Surrogate-model predictions

ferroelectric orthorhombic HfO2, strontium-for-hafnium substitution next to a barium-for-hafnium substitution by ML-predicted DFT-HSE06 (remark: shallow levels aren't counted) → transition level above valence band (-2/-4) 1.94 eV
monoclinic HfZrO4 (Pc, monoclinic), interstitial sodium atom next to a silver-for-zirconium substitution, an ordered alloy by ML-DFT-HSE06 (remark: shallow levels aren't counted) → transition level above valence band (+1/0) 0.6 eV
rutile TiO2, interstitial hydrogen atom next to an indium-for-titanium substitution by estimated DFT-HSE06 (remark: shallow levels aren't counted) → transition level above valence band (+1/0) 0.28 eV
diamond cubic Si (Fd-3m), Au on Si's site next to Zn on Si's site by ML-predicted DFT-HSE06 (remark: shallow levels aren't counted) → transition level above valence band (-1/-2) 1.11 eV
cubic C (Fd-3m, cubic), substitutional platinum next to substitutional germanium by ML-estimated DFT-HSE06 (remark: shallow levels aren't counted) → transition level above valence band (-1/-2) 4.39 eV
4H-SiC (P63mc), O on C's site next to interstitial Be by ML-estimated DFT-HSE06 (remark: shallow levels aren't counted) → transition level above valence band (+1/0) 2.21 eV